A fitted model's guesses.

At the ML-r²SCAN level, amorphous Co70B26Ta4 (remark: a learned potential made the glass; the modulus is about 15% above a fully relaxed glass's) shows a modulus of elasticity of 199 GPa.
According to ML-r²SCAN+rVV10, melt-quenched amorphous 62.5HfO2·33.3ZrO2·4.2Al2O3 (remark: a learned potential made the glass) has a modulus of elasticity of 147 GPa.
At the ML-r²SCAN+rVV10 level, amorphous C81N19 at 2.516 g/cm³ (remark: a learned potential made the glass) shows a modulus of elasticity of 331 GPa.
At the ML-r²SCAN level, amorphous W76La20Ta4 (remark: a learned potential made the glass; the modulus is about 15% above a fully relaxed glass's) shows a modulus of elasticity of 97 GPa.